AlZnF6 (space group P1) by ML-hybrid DFT (HSE06) → ε<sub>∞</sub> 2.62
LaAl<sub>0.5</sub>Y<sub>0.5</sub>O<sub>3</sub>/LaScO<sub>3</sub> heterostructure (substrate: LaAl<sub>0.25</sub>Sc<sub>0.75</sub>O<sub>3</sub>(001)) by an ML model of a dielectric-dependent hybrid with spin–orbit coupling (remark: this method failed a lab check) → electron barrier from LaAl<sub>0.5</sub>Y<sub>0.5</sub>O<sub>3</sub> into LaScO<sub>3</sub> -0.48 eV
HgYCsTe<sub>3</sub> (space group Amm2), (100) facet by ML-DFT (r2SCAN) → IP 3.74 eV
Al (aluminium) (space group Fm-3m), (110) facet by ML-DFT (r2SCAN) → work function φ 4.15 eV
IrMnCsH<sub>6</sub> (space group P2<sub>1</sub>3), temperature: 300 K by ML-DFT (r2SCAN) → isotopically pure lattice thermal conductivity 1.81 W m⁻¹ K⁻¹
ZnC<sub>4</sub>N<sub>6</sub> (Zn(dca)2) (space group Pnma), (001) facet, from the bulk band edges by ML-r2SCAN+rVV10 → IP 7.42 eV
bromine in iridium at 600 K by ML-DFT (r2SCAN) → free energy change per solute atom on segregation from the bulk to grain boundaries -1.80 eV
LaNi<sub>2</sub>(100) deposited on ZnS(100) (Fm-3m) by ML-r2SCAN+rVV10 with HSE06 band edges (remark: this method failed a lab check) → φ<sub>Bn</sub> 0.15 eV